Rough figures, taken from calculations and perturbed at random

approximate DFT-r2SCAN gives interstitial Sb diffusion in β-Ga₂O₃ (charge state +3) a migration barrier along [0 1 0] of 0.88 eV.
approximate DFT-HSE06 gives the complex formed by substitutional B on the Ga site and substitutional C on the N site (B_Ga–C_N) in hexagonal GaN (remark: B_Ga–C_N(+4) has rearranged away from the named sites; the host may rearrange around C_N(+3)) a pairing energy for p-type limit, EF = Ev (energy cost of separating the pair) of 2.12 eV.
approximate DFT-HSE06 predicts that the complex formed by substitutional La on the Hf site and a missing O atom (La_Hf–V_O) in HfO₂ in Pca2₁, no. 29 has a pairing energy for La_Hf⁻ + V_O²⁺ → (La_Hf–V_O)⁺ (energy cost of separating the pair) of 1.26 eV.
approximate DFT-HSE06 gives the complex formed by substitutional Mg on the B site and interstitial H (Mg_B–Hᵢ) in h-BN in P6₃/mmc, no. 194 a pairing energy for Mg_B⁻ + Hᵢ⁺ → (Mg_B–Hᵢ)⁰ (energy cost of separating the pair) of 3.1 eV.
approximate DFT-HSE06 predicts that the complex formed by substitutional Ca on the Al site and substitutional Zn on the Al site (Ca_Al–Zn_Al) in sapphire (Al₂O₃) has a pairing energy for Ca_Al⁻ + Zn_Al⁻ → (Ca_Al–Zn_Al)²⁻ (energy cost of separating the pair) of -0.28 eV.
approximate DFT-HSE06 gives the complex formed by substitutional Ag on the Zn site and a missing Zn atom (Ag_Zn–V_Zn) in zincite (ZnO) a pairing energy for Ag_Zn⁰ + V_Zn⁺ → (Ag_Zn–V_Zn)⁺ (energy cost of separating the pair) of 0.77 eV.
approximate DFT-HSE06 predicts that the complex formed by substitutional B on the Si site and substitutional P on the Si site (B_Si–P_Si) in β-Si₃N₄ has a pairing energy for neutral pair from neutral constituents (energy cost of separating the pair) of 4.91 eV.
approximate DFT-HSE06 predicts that the complex formed by substitutional N on the O site and substitutional Si on the In site (N_O–Si_In) in c-In₂O₃ (remark: the host may rearrange around N_O–Si_In(+2)) has a pairing energy for N_O⁺ + Si_In⁺ → (N_O–Si_In)²⁺ (energy cost of separating the pair) of 1.6 eV.